Estimates for ideal, clean interfaces

{"formula": "In(101) on Ta-terminated TaN(10−11) (tungsten carbide type)", "xc": "ML-estimated r2SCAN+rVV10", "remark": "this method has passed no lab check, and failed one on pairs that react", "interface separation energy [J m⁻²]": 2.84}
{"formula": "cubic PtP2(100) grown on tetragonal AlGaAs2(100) [zincblende (110)]", "xc": "ML-estimated r2SCAN+rVV10", "work of separation per unit area [J m⁻²]": 1.65}
{"formula": "Nb(110) on C40-structured NbSi2(0001)", "xc": "ML-estimated r2SCAN+rVV10", "remark": "this method has passed no lab check, and failed one on pairs that react", "interface separation energy [J m⁻²]": 4.57}
{"formula": "orthorhombic CaBr2(010) grown on cubic K2O(110)", "xc": "ML-estimated r2SCAN+rVV10", "work of separation per unit area [J m⁻²]": 0.89}
{"formula": "tetragonal TiAl3(001) grown on L12 VRh3(100)", "xc": "ML-estimated r2SCAN+rVV10", "work of separation per unit area [J m⁻²]": 5.99}
{"formula": "hexagonal ZrNi3(10-10) grown on hexagonal Pd2Ge(10-10)", "xc": "ML-estimated r2SCAN+rVV10", "work of separation per unit area [J m⁻²]": 3.55}
{"formula": "tetragonal Nb5Te4(100) grown on γ-Sr2GeSe4(100)", "xc": "ML-estimated r2SCAN+rVV10", "remark": "this method failed a lab check: work of separation", "work of separation per unit area [J m⁻²]": 0.55}
{"formula": "Sn(100) on LaPO4(010) (monazite structure)", "xc": "ML-estimated r2SCAN+rVV10", "remark": "this method failed a lab check: a work of adhesion's change between two substrates", "interface separation energy [J m⁻²]": 0.37}
{"formula": "Zr(0001) on Al2O3(0001) (corundum type)", "xc": "ML-estimated r2SCAN+rVV10", "remark": "this method failed a lab check: a work of adhesion's change between two substrates", "interface separation energy [J m⁻²]": 1.95}
{"formula": "monoclinic NbAs2(001) grown on trigonal Ti2O(0001)", "xc": "ML-estimated r2SCAN+rVV10", "work of separation per unit area [J m⁻²]": 4.02}
{"formula": "Mg(0001) on calcium hexaboride-structured YB6(111)", "xc": "ML-estimated r2SCAN+rVV10", "remark": "this method has passed no lab check, and failed one on pairs that react", "interface separation energy [J m⁻²]": 1.19}
{"formula": "cubic BaTe(100) grown on cubic Ge(100)", "xc": "ML-estimated r2SCAN+rVV10", "work of separation per unit area [J m⁻²]": 0.6}
{"formula": "cubic CoSi(111) grown on C11b TaNi2(112)", "xc": "ML-estimated r2SCAN+rVV10", "work of separation per unit area [J m⁻²]": 4.66}
{"formula": "orthorhombic TiGe2(111) grown on monoclinic CoGe(100)", "xc": "ML-estimated r2SCAN+rVV10", "work of separation per unit area [J m⁻²]": 2.69}
{"formula": "I4/mcm Hf2Ge(112) on P2/c ScNbO4(010)", "xc": "ML-estimated r2SCAN+rVV10", "remark": "this method failed a lab check: work of separation", "work of separation per unit area [J m⁻²]": 1.83}
{"formula": "tetragonal Nb4O5(201) grown on face-centered cubic Ac(111)", "xc": "ML-estimated r2SCAN+rVV10", "work of separation per unit area [J m⁻²]": 2.34}
{"formula": "cubic ZrMo2(110) grown on L12 TmIn3(100)", "xc": "ML-estimated r2SCAN+rVV10", "work of separation per unit area [J m⁻²]": 3.3}
{"formula": "P42/mnm SnO2(110) on Cmce Ba5Sb4(100)", "xc": "ML-estimated r2SCAN+rVV10", "work of separation per unit area [J m⁻²]": 1.83}
{"formula": "P63/mcm Mn5Ge3(10-10) on Pnma Ni2Si(100)", "xc": "ML-estimated r2SCAN+rVV10", "work of separation per unit area [J m⁻²]": 3.27}
{"formula": "rhombohedral LaAlO3(10-14) grown on B2 TlCl(110)", "xc": "ML-estimated r2SCAN+rVV10", "work of separation per unit area [J m⁻²]": 0.77}
{"formula": "orthorhombic HfSi(210) grown on orthorhombic MoGe2(101)", "xc": "ML-estimated r2SCAN+rVV10", "work of separation per unit area [J m⁻²]": 2.85}
{"formula": "hexagonal TaS2(0001) grown on cubic CuCl(100)", "xc": "ML-estimated r2SCAN+rVV10", "remark": "this method failed a lab check: work of separation", "work of separation per unit area [J m⁻²]": 0.66}
{"formula": "Cu3Au(111) on X1 oxyorthosilicate-structured La2SiO5(−101)", "xc": "ML-estimated r2SCAN+rVV10", "remark": "this method failed a lab check: a work of adhesion's change between two substrates", "interface separation energy [J m⁻²]": 0.95}
{"formula": "NaCl-type ThSe(100) grown on cubic ZnSe(100)", "xc": "ML-estimated r2SCAN+rVV10", "remark": "this method failed a lab check: work of separation", "work of separation per unit area [J m⁻²]": 1}
{"formula": "tetragonal FePt(001) grown on hexagonal Nb5N6(10-10)", "xc": "ML-estimated r2SCAN+rVV10", "work of separation per unit area [J m⁻²]": 4.4}
{"formula": "cubic RbI(110) grown on B2 TlCl(110)", "xc": "ML-estimated r2SCAN+rVV10", "work of separation per unit area [J m⁻²]": 0.27}
{"formula": "cubic HfN(100) grown on high-temperature BaSiO3(001)", "xc": "ML-estimated r2SCAN+rVV10", "remark": "this method failed a lab check: work of separation", "work of separation per unit area [J m⁻²]": 1.08}
{"formula": "body-centered cubic Nb(110) grown on half-Heusler TmNiSb(100)", "xc": "ML-estimated r2SCAN+rVV10", "remark": "this method failed a lab check: work of separation", "work of separation per unit area [J m⁻²]": 2.86}
{"formula": "P-6m2 LiPd(0001) on Fm-3m LaBi(100)", "xc": "ML-estimated r2SCAN+rVV10", "work of separation per unit area [J m⁻²]": 1.78}
{"formula": "La(111) on B-terminated aluminium diboride-structured ScB2(0001)", "xc": "ML-estimated r2SCAN+rVV10", "remark": "this method has passed no lab check, and failed one on pairs that react", "interface separation energy [J m⁻²]": 4.64}
{"formula": "Zr(0001) on PdSi(011) (MnP structure)", "xc": "ML-estimated r2SCAN+rVV10", "remark": "this method has passed no lab check, and failed one on pairs that react", "interface separation energy [J m⁻²]": 3.76}
{"formula": "cubic AlP(100) grown on trigonal SrSb2O6(10-12)", "xc": "ML-estimated r2SCAN+rVV10", "work of separation per unit area [J m⁻²]": 2.64}